Q: What does ML-r2SCAN+U give for RuCrZr4O12 [P1]?
A: The predicted volume deformation potential of the band gap aV is 0.64 eV.

Task: estimate the ML-DFT-r2SCAN result for ThAl4C4 [I4/m].
Answer: predicted volume deformation potential of the band gap aV 0.91 eV

Task: estimate the ML-r2SCAN+U result for Ba4MnSnO8 [P4/mmm].
Answer: predicted volume deformation potential of the band gap aV -2.88 eV

Q: What does ML-DFT-r2SCAN give for C2Cl4F2 [C2/m]?
A: The predicted volume deformation potential of the band gap aV is 0.63 eV.

Task: estimate the ML-DFT-r2SCAN result for CaHoO3 [C2/c] (remark: 4f levels left out).
Answer: predicted volume deformation potential of the band gap aV -1.92 eV

Q: What does ML-r2SCAN+U give for MnV2O7 [Cmmm]?
A: The predicted volume deformation potential of the band gap aV is -1.58 eV.

Q: What does ML-DFT-r2SCAN give for Ba3Na3Li3Nb2O11 [P-42m]?
A: The predicted volume deformation potential of the band gap aV is -1.32 eV.

Task: estimate the ML-r2SCAN+U result for Rb2NaWF6 [Fm-3m].
Answer: predicted volume deformation potential of the band gap aV -3.67 eV

Q: What does ML-DFT-r2SCAN give for Ca4DyO(GaO3)3 [Cm] (remark: 4f levels left out)?
A: The predicted volume deformation potential of the band gap aV is -4.68 eV.

Q: What does ML-r2SCAN+U+rVV10 give for Sn(NH3)2C2O4 [C2/c]?
A: The predicted volume deformation potential of the band gap aV is 0.47 eV.

Q: What does ML-r2SCAN+rVV10 give for AgScCl4 [C2/m]?
A: The predicted volume deformation potential of the band gap aV is 2.01 eV.

Q: What does ML-DFT-r2SCAN give for AuAlTe [P213]?
A: The predicted volume deformation potential of the band gap aV is -0.26 eV.

Q: What does ML-r2SCAN+U give for ZnTi2O4 [Pmmn]?
A: The predicted volume deformation potential of the band gap aV is 2.60 eV.

Q: What does ML-DFT-r2SCAN give for La8ZnFeSe12O2 [Cm]?
A: The predicted volume deformation potential of the band gap aV is 0.96 eV.

Task: estimate the ML-r2SCAN+rVV10 result for Ba3Mg2Sn2S4O5 [P-1].
Answer: predicted volume deformation potential of the band gap aV -2.27 eV

Q: What does ML-DFT-r2SCAN give for ordered Hg0.5Zn0.5Te [P3m1]?
A: The predicted volume deformation potential of the band gap aV is -2.73 eV.

Task: estimate the ML-DFT-r2SCAN result for La5B4N9 [Pbcm].
Answer: predicted volume deformation potential of the band gap aV 0.74 eV

Q: What does ML-DFT-r2SCAN give for Sr2Ag2MnO2Se2 [I4/mmm]?
A: The predicted volume deformation potential of the band gap aV is -2.57 eV.

Task: estimate the ML-r2SCAN+U result for ordered Al0.5Ga1.5FeBiO6 [R3].
Answer: predicted volume deformation potential of the band gap aV 0.10 eV

Task: estimate the ML-DFT-r2SCAN result for BaCaAs2O7 [P-1].
Answer: predicted volume deformation potential of the band gap aV -2.42 eV

Q: What does ML-r2SCAN+rVV10 give for BiGaBr6 [P-1]?
A: The predicted volume deformation potential of the band gap aV is 0.80 eV.

Task: estimate the ML-r2SCAN+U result for FeAs3O11 [C2/c].
Answer: predicted volume deformation potential of the band gap aV -0.02 eV

Q: What does ML-r2SCAN+rVV10 give for Zn4SiTe2P4O12 [P63mc]?
A: The predicted volume deformation potential of the band gap aV is -1.51 eV.

Task: estimate the ML-DFT-r2SCAN result for CaCoN3 [C2/m].
Answer: predicted volume deformation potential of the band gap aV 1.36 eV

Task: estimate the ML-DFT-r2SCAN result for Li5Al3F14 [P4/mnc].
Answer: predicted volume deformation potential of the band gap aV -5.75 eV

Task: estimate the ML-DFT-r2SCAN result for NH4F [P63mc].
Answer: predicted volume deformation potential of the band gap aV -4.48 eV

Task: estimate the ML-r2SCAN+rVV10 result for Y6MgSi2S14 [P3].
Answer: predicted volume deformation potential of the band gap aV 2.12 eV

Q: What does ML-DFT-r2SCAN give for sodium magnesium trifluoride [Pm-3m]?
A: The predicted volume deformation potential of the band gap aV is -6.39 eV.

Q: What does ML-r2SCAN+rVV10 give for Cs3BiS3 [P213]?
A: The predicted volume deformation potential of the band gap aV is -0.21 eV.

Q: What does ML-DFT-r2SCAN give for Eu6Gd6Ta3PO28 [C2/m]?
A: The predicted volume deformation potential of the band gap aV is -1.57 eV.

Q: What does ML-DFT-r2SCAN give for La4FeNSe6 [Cm]?
A: The predicted volume deformation potential of the band gap aV is 1.78 eV.

Q: What does ML-DFT-r2SCAN give for Ag2Al2SiO6 [P1]?
A: The predicted volume deformation potential of the band gap aV is -0.35 eV.